hexagonal Cu25Ni30Ta3Zr2 (#187) | ML-DFT-r2SCAN | predicted bandgap 0.00 eV
rhombohedral MoN2Sc (#148) | ML-DFT-r2SCAN | predicted bandgap 0.06 eV
triclinic MgNb12S16 (#2) | ML-r²SCAN+rVV10 | predicted bandgap 0.00 eV
tetragonal Ba2CuO6Ti (#139) | ML-DFT-r2SCAN | predicted bandgap 0.00 eV
Sr2Au4Ga3Cd (P-4m2) | ML-DFT-r2SCAN | predicted bandgap 0.00 eV
tetragonal CaCdCu3P4Zn (#115) | ML-DFT-r2SCAN | predicted bandgap 0.00 eV
cubic Al7Au16Sc6 (#225) | ML-DFT-r2SCAN | predicted bandgap 0.00 eV
monoclinic AcRb2Se4U (#10) | ML-r²SCAN+rVV10 | predicted bandgap 0.31 eV
orthorhombic S4Sc6Se3 (#51) | ML-DFT-r2SCAN | predicted bandgap 0.00 eV
tetragonal FNSn (#129) | ML-rev-vdW-DF2 | predicted bandgap 0.73 eV
orthorhombic AlMn4Si8Ta3 (#65) | ML-DFT-r2SCAN | predicted bandgap 0.00 eV
trigonal HfI9MoRe (#157) | ML-r²SCAN+U+rVV10 | predicted bandgap 1.39 eV
monoclinic GePPd3 (#8) | ML-DFT-r2SCAN | predicted bandgap 0.00 eV
tetragonal IrZn2Zr3 (#123) | ML-DFT-r2SCAN | predicted bandgap 0.00 eV
orthorhombic Ag32As4CdMg7 (#42) | ML-DFT-r2SCAN | predicted bandgap 0.00 eV
Rb3KRe4Te10 (R3) | ML-r²SCAN+rVV10 | predicted bandgap 1.12 eV
monoclinic N4SiVZn3 (#3) | ML-DFT-r2SCAN | predicted bandgap 0.00 eV
orthorhombic BCo4Li8N3 (#46) | ML-DFT-r2SCAN | predicted bandgap 0.00 eV
tetragonal Al6Te15W5Zn4 (#87) | ML-r²SCAN+rVV10 | predicted bandgap 0.93 eV
triclinic Ga2HgSSe3 (#1) | ML-r²SCAN+rVV10 | predicted bandgap 1.51 eV
hexagonal CaGaRh3Zr (#187) | ML-DFT-r2SCAN | predicted bandgap 0.00 eV
tetragonal CaHfIr2Ti (#119) | ML-DFT-r2SCAN | predicted bandgap 0.00 eV
tetragonal GeLaOPd (#129) | ML-DFT-r2SCAN | predicted bandgap 0.00 eV
orthorhombic AuCu2Pd (#25) | ML-DFT-r2SCAN | predicted bandgap 0.00 eV